Estimates, from a fitted model

ML-estimated Debye θ [K]:
MnTaGe, 366
Si2SnAs3, 263
PbY, 210
Ir2LaP2, 302
Lu2GePt2, 225
Bi4Pt2O11 (P-1), 282
Pb6V6Gd, 267
Zr2Ni0.67Fe0.33, 228
In6YSe8 (R-3, No. 148), 192
PdZrSi, 440
Ba2H2Pt, 176
Pt2Cd20Gd, 192
InSr4CN5, 302
SrCu2As1.87Sb0.13, 247
CoBaEuS4, 244
Ni5KLa3, 172
TaSe1.5Te0.5 (P-3m1), 175
YFePO, 418
B2PRu5, 415
CuTe3.91Ir2S0.09, 160
InTb3P4, 320
Re2Mo3Zn3 (I4/mcm), 379
WPtSr2O6, 328
TeFe2Ge9, 337
AlMgGe, 335
LuPd1.9Ni0.1Sn, 242
NdSi12Ru4, 542
Ta2V3.3Si0.7 (P6_3/mmc, No. 194), 383
CrHo4O9, 400
NiGe2Rh (Fm-3m, No. 225), 346
Ba2Dy(AgO2)4, 279
Sr8Cd17.8Si28.2, 298